Machine-learning estimates, not calculations

ML-r2SCAN gives K interstitial [+1] in Ge (Fd-3m) (diamond-cubic) a migration barrier of 1.31 eV.
estimated HSE06 gives an extra Cl atom between lattice sites next to Ge on the La sublattice in hexagonal La2O3 (P-3m1) a binding energy for Ge_La(+1) + Cl_i(-1) → Ge_La–Cl_i(0) of 1.21 eV.
ML-HSE06 predicts that the Sb_Si-Zn_Si pair in 4H-SiC (P63mc) (remark: shallow levels aren't counted) has a thermodynamic charge transition level (0/-1) from the valence band of 0.68 eV.
estimated HSE06 gives the first-neighbour pair formed by Y substituting for Si and one Ge atom in place of a host Si atom in α-quartz SiO2 (remark: shallow levels aren't counted) a ε(0/-1) above the valence band maximum of 2.09 eV.
ML-predicted HSE06 gives a nearest-neighbor pair of substitutional Te on the O sublattice and Nb at a Ga site in monoclinic Ga2O3 (remark: shallow levels aren't counted) a E(+4/+2) − E_VBM of 1.08 eV.
ML-HSE06 predicts that the Te_O substitutional defect adjacent to the Cu_Hf substitutional defect in monoclinic HfO2 (remark: shallow levels aren't counted) has a E_C − ε(+1/-1) of 3.37 eV.
surrogate HSE06 predicts that substitutional As on the Zr sublattice paired with a Mn_i interstitial in Hf0.5Zr0.5O2 in hafnia's polar orthorhombic form, with Hf and Zr in alternate (001) planes has a binding energy for As_Zr(+1) + Mn_i(+2) → As_Zr–Mn_i(+3) of 0.51 eV.
ML-predicted HSE06 predicts that interstitially diffusing P [+3] in GaAs (F-43m) (zinc-blende) has a migration energy of 1.41 eV.
estimated HSE06 predicts that Na occupying one Al site in the first coordination shell of Si at a site normally held by Al in theta-Al2O3 (C2/m) (remark: shallow levels aren't counted) has a E(+2/+1) − E_VBM of 0.06 eV.
ML-predicted HSE06 predicts that magnesium replacing a germanium atom paired with an extra, interstitial chlorine atom in α-quartz GeO2 (P3121) has a charge-conserving binding energy for Mg_Ge(0) + Cl_i(+1) → Mg_Ge–Cl_i(+1) of 1.72 eV.
ML-HSE06 gives the O vacancy directly beside an extra Ni atom between lattice sites in rock-salt MgO (remark: shallow levels aren't counted) a location of ε(+3/+2) above the valence band edge of 1.71 eV.
ML-HSE06 gives Te on O's site next to interstitial F in tetragonal rutile SnO2 a charge-neutral pair binding energy of 1.17 eV.
ML-estimated HSE06 gives the interstitial B atom [+1] in bixbyite In2O3 a migration barrier of 1.66 eV.
surrogate HSE06 predicts that the Sc_Al-Cl_i complex in w-AlN has a stabilization energy of the pair in Sc_Al(0) + Cl_i(+1) → Sc_Al–Cl_i(+1) of 0.43 eV.
ML-HSE06 predicts that Ba on Zr's site next to P on Zr's site in monoclinic ZrO2 has a binding energy of the complex formed via Ba_Zr(-2) + P_Zr(+1) → Ba_Zr–P_Zr(-1) of 1.45 eV.
ML-HSE06 predicts that an extra Cu atom between lattice sites directly beside C substituting for Ga in wurtzite GaN (P63mc) has a binding energy (positive if they attract) (C_Ga(+1) + Cu_i(-1) → C_Ga–Cu_i(0)) of 2.89 eV.
ML-predicted HSE06 gives a complex of Ca occupying one W site and one As atom in place of a host W atom at nearest-neighbour separation in bulk 2H-WS2 a binding energy at E_F = the valence band's top of 0.67 eV.
surrogate HSE06 predicts that Ru_int [0] in ZnTe (F-43m) (zinc-blende) has a migration barrier of 0.86 eV.
ML-r2SCAN gives the -4 state of Be(Ga) diffusing via V(Ga) in GaP (zinc-blende) a migration barrier of 2.09 eV.
ML-estimated HSE06 predicts that a Fe atom at an interstitial site paired with a Si_i interstitial in silicon has a complex binding energy with E_F at the conduction band's bottom of 1.55 eV.
estimated HSE06 predicts that a nearest-neighbor pair of substitutional Sn on the B sublattice and substitutional S on the N sublattice in bulk hexagonal BN has a fixed-charge binding energy for S_N(0) + Sn_B(-1) → S_N–Sn_B(-1) of 1.71 eV.
ML-estimated r2SCAN gives Ru(N) diffusing via V(N) in TiN (Fm-3m) (rock-salt) a migration barrier of 3.79 eV.
ML-predicted HSE06 gives Ta at a site normally held by Al and the Na-on-Al substitution on neighbouring sites in zinc-blende AlAs (F-43m) (remark: shallow levels aren't counted) a E_C − ε(-1/-2) of 0.05 eV.
ML-predicted r2SCAN gives Zr_i carrying total charge +2 in SiGe, ordered as zinc blende (the real alloy is random) a migration barrier of 1.97 eV.